Estimates for ideal, clean interfaces

| formula | functional | remark | ideal work of separation (W_sep) [J/m^2] |
|---|---|---|---|
| L12 HfIr3(111) grown on fluorite-type dysprosium dihydride (111) | estimated r²SCAN+rVV10 | - | 3.04 |
| cubic lanthanum(100) grown on tetragonal Hf2Ge(101) | estimated r²SCAN+rVV10 | - | 2.34 |
| Mn5Si3-type Y5Si3(0001) grown on rhombohedral zinc metatitanate (0001) | estimated r²SCAN+rVV10 | this method failed a lab check: work of separation | 2.51 |
| cubic ErAuSn(110) grown on X1-La2SiO5(010) | estimated r²SCAN+rVV10 | - | 1.45 |
| AlB2-type ytterbium disilicide (11-21) grown on tetragonal titanium aluminide (110) | estimated r²SCAN+rVV10 | - | 2.73 |
| cubic niobium monoxide (100) grown on face-centered cubic silver(111) | estimated r²SCAN+rVV10 | - | 2.44 |
| bcc molybdenum(111) grown on rhombohedral KDyS2(10-14) | estimated r²SCAN+rVV10 | this method failed a lab check: work of separation | 1.57 |
| cubic scandium trialuminide (100) grown on rhombohedral AgScO2(01-12) | estimated r²SCAN+rVV10 | this method failed a lab check: work of separation | 2.11 |